Approximate values from a learned model for possibly hypothetical materials.

Within ML-HSE06, a-Sb₁₆Se₈₄ (remark: a learned potential made the glass) is found to have an estimated gap without tail states of 1.65 eV.